# Predictions of a model fitted to DFT (not simulated directly)

Crystal; Symmetry; Case; Method; Remark; Result
non-crystalline germanium-arsenic-antimony-tellurium-sulfur (11 at.% Ge, 10 at.% As, 15 at.% Sb, 5 at.% Te and 59 at.% S); -; -; ML-r2SCAN+D3; a learned potential made the glass; predicted electronic gap not counting tail states 1.98 eV
HfMgN2; R-3m; (21-34) surface, from the bulk band edges; ML-HSE06; -; E_vac − E_VBM 4.77 eV